Properties predicted by machine learning for real and hypothetical materials

NbNiGa (space group P63/mmc), (20-21) surface by ML-BEEF-vdW, on RPBE's structures => BEEF-vdW oxygen adsorption energy E_ads -1.75 eV
Fe2Mn2Pa3P8 (space group #8), (001) surface plane by an ML model of the study of adsorption in HSE06+D4 (starting from r2SCAN's structures) => nitrogen adsorption energy E_ads at the HSE06-D4 level -0.64 eV
In6PtAu (space group #65), (001) surface plane by an ML model of the study of adsorption in HSE06 (starting from r2SCAN's structures) => E_ads of OH (HSE06) 0.08 eV
Mg2FeNi2Pd6Rh (space group Fm-3m), (110) surface by ML-RPBE => DFT (RPBE) adsorption energy for H* -0.49 eV
RuPdTe2 (space group #164), (0001) surface plane by ML-RPBE => OH adsorption energy (RPBE) 0.94 eV
Co6RhPd (space group Fm-3m), (331) surface by ML-BEEF-vdW, on RPBE's structures => adsorption energy ΔE_ads of CO calculated with the BEEF-vdW functional -1.56 eV
domeykite (tricopper arsenide), (100) surface plane by ML-RPBE => DFT (RPBE) adsorption energy for O* 1.08 eV
AgCuCa2 (space group #38), (010) surface plane by ML-DFT (r2SCAN) => *OH adsorption energy ΔE from r2SCAN -2.24 eV
NaNbO3 (space group Cmcm), (010) surface by an ML model of the study of adsorption in HSE06+D4 (starting from r2SCAN+rVV10's structures) => ΔE_ads(CO) at the HSE06-D4 level -0.48 eV
CsNd12Te14 (space group Pmm2), (110) surface by ML-DFT (r2SCAN) => fluorine adsorption energy calculated with the r²SCAN functional -2.76 eV
V2HfO6 (space group #12), (110) surface plane by an ML model of the study of adsorption in HSE06 (starting from r2SCAN's structures) => hybrid-DFT (HSE06) adsorption energy for *H -0.25 eV
ScWC (space group P-3m1), (0001) surface by an ML model of the study of adsorption in HSE06 (starting from r2SCAN+rVV10's structures) => E_ads of CO (HSE06) -2.41 eV
DyRhSb (space group F-43m), (100) surface by ML-DFT (r2SCAN) => sulfur adsorption energy calculated with the r²SCAN functional -2.10 eV
Ni3Pt4Cu (space group I4/mmm), (001) surface by an ML model of the study of adsorption in HSE06+D4 (starting from r2SCAN+rVV10's structures) => hydrogen adsorption energy E_ads at the HSE06-D4 level -0.55 eV
Ge3Se8 (space group #148), (11-20) surface plane by ML-RPBE => DFT (RPBE) adsorption energy for H* 0.39 eV
Th2Tc3Fe (space group C2/m), (010) surface by ML-RPBE => DFT (RPBE) adsorption energy for N* -1.82 eV
BaTi8NbGa26AlO5 (space group Amm2), (001) surface by ML-RPBE => DFT (RPBE) adsorption energy for H* -0.08 eV
Re2NbSc (space group #225), (110) surface plane by ML-RPBE => DFT (RPBE) adsorption energy for Cl* -2.18 eV
Co2SrGeP (space group #107), (116) surface plane by an ML model of the study of adsorption in HSE06 (starting from r2SCAN's structures) => hybrid-DFT (HSE06) adsorption energy for *H -0.33 eV
tetragonal hafnium oxide, (001) surface plane by an ML model of the study of adsorption in HSE06+D4 (starting from r2SCAN's structures) => fluorine adsorption energy E_ads at the HSE06-D4 level 1.29 eV
InRh4Tm (space group #186), (10-10) surface plane by ML-RPBE => DFT (RPBE) adsorption energy for H* -0.58 eV
ZnPt (space group #198), (100) surface plane by an ML model of the study of adsorption in HSE06+D4 (starting from r2SCAN's structures) => ΔE_ads(CO) at the HSE06-D4 level -1.86 eV
Ga3Lu2YO11 (space group #201), (100) surface plane by an ML model of the study of adsorption in HSE06 (starting from r2SCAN's structures) => E_ads of CO (HSE06) -1.05 eV
Mn2Pd5Zn5 (space group C2/m), (31-3) surface by ML-DFT (r2SCAN) => *CO adsorption energy ΔE from r2SCAN -1.07 eV
Rb4Mg6Si2Pt10O31 (space group Fm-3), (111) surface by ML-DFT (r2SCAN) => carbon adsorption energy calculated with the r²SCAN functional 2.72 eV
Mo4Ni2FeN3 (space group #119), (001) surface plane by ML-RPBE => DFT (RPBE) adsorption energy for N* 0.10 eV
NaNiPu2S4 (space group Cmcm), (201) surface by an ML model of the study of adsorption in HSE06+D4 (starting from r2SCAN's structures) => sulfur adsorption energy E_ads at the HSE06-D4 level -0.67 eV
BaSi3 (space group P63/mmc), (10-10) surface by ML-RPBE => DFT (RPBE) adsorption energy for N* -0.04 eV
CoFe15P64 (space group #5), (30-1) surface plane by ML-DFT (r2SCAN) => hydrogen adsorption energy calculated with the r²SCAN functional -0.55 eV
NiCo5 (space group #65), (001) surface plane by ML-RPBE => DFT (RPBE) adsorption energy for N* -0.29 eV
AgNiCu8Sr3As6 (space group #187), (10-10) surface plane by an ML model of the study of adsorption in HSE06 (starting from r2SCAN's structures) => E_ads of OH (HSE06) -0.77 eV
Ni15Sb2Te2 (space group #38), (100) surface plane by an ML model of the study of adsorption in HSE06 (starting from r2SCAN's structures) => hybrid-DFT (HSE06) adsorption energy for *S -0.80 eV